Estimates, from a fitted model

For each compound: ML-estimated nanoindentation hardness [GPa]; ML-estimated heat of formation [eV/atom]; ML-estimated atomic volume [Å³]; ML-estimated thermal conductivity [W m⁻¹ K⁻¹]; ML-estimated Debye temperature [kelvins]
Mg<sub>21</sub>Pt<sub>25</sub> 4.33 -0.73 16.26 87 276
CuLuMgS<sub>3</sub> 3.20 -1.6 18.90 1.58 300
Eu0.2Nd1.8Sn2O7 12.2 -2.9 13.30 3.14 493
GeC 24.4 0.12 11.92 536 741
Bi2Pd3 2.56 -0.31 19.48 15.7 169
bismuth nitride 3.22 0.37 17.87 9.3 239
Ti<sub>0.72</sub>V<sub>0.28</sub>C 32.6 -0.9 10.02 28.2 910
Fe<sub>2</sub>V (space group P6<sub>3</sub>/mmc) 11.6 -0.12 11.96 14.5 496
Gd3Bi5O12 4.36 -2.2 16.21 1.51 282
B<sub>4</sub>CrPr 23.0 -0.60 10.58 10.7 743
B<sub>3</sub>S<sub>9</sub>Ta<sub>4</sub>Ti<sub>6</sub> 6.9 -1.3 15.16 11.5 394
C<sub>2</sub>MoNi 15.4 -0.05 9.50 26.8 627
Ge<sub>12</sub>Yb 4.86 -0.11 20.7 12.6 288
Ca<sub>1.31</sub>Ho<sub>0.038</sub>F<sub>1.69</sub> (space group Fm-3m) 3.37 -3.5 16.82 8.6 414
LiMgSnTi 3.43 -0.35 18.41 8.8 379
Pt5S4 6.5 -0.36 16.63 17.0 281
CoOSb 11.7 -0.9 14.13 6.3 411
Ta<sub>0.49</sub>Nb<sub>0.51</sub>C 15.7 -0.75 10.96 52 666
K2AgGeSe4 1.12 -0.78 28.6 0.56 171
KTaS3 1.75 -1.3 23.9 1.25 222
O<sub>7</sub>Pb<sub>2</sub>Yb<sub>2</sub> 9.9 -2.3 13.36 1.99 361
BIr<sub>3</sub>Nd 7.0 -0.62 15.11 15.4 251
IrY<sub>0.5</sub>Tl<sub>0.5</sub> (space group P6<sub>3</sub>/mmc) 4.50 -0.42 18.99 13.9 195
Mn<sub>3</sub>Pt<sub>11</sub> (space group C2/m) 2.30 -0.32 14.84 39.0 266
MoSiTm 7.6 -0.62 18.45 8.1 325
ZrMn2Ge 7.9 -0.52 15.32 9.2 426
Ce<sub>2</sub>PtRuSb<sub>2</sub> 4.30 -1.0 23.4 1.19 217
Co<sub>6</sub>Hf<sub>12</sub>N<sub>7</sub> 10.6 -1.1 13.79 19.0 375
Ir<sub>2</sub>Se<sub>5</sub>Tl<sub>2</sub> 1.85 -0.35 23.0 1.39 156
CaO<sub>6</sub> 1.86 -0.8 14.09 1.99 310
BRh 14.1 -0.43 9.87 40.0 517
Ce<sub>2</sub>Cs<sub>4</sub>O<sub>13</sub>Sn<sub>6</sub> 3.69 -2.2 21.1 1.34 223